Rough figures, taken from calculations and perturbed at random

approximate HSE06 gives V_Ge-S_Ge in diamond-cubic Ge [Fd-3m] an ε(+1/0) − Ev of 0.12 eV.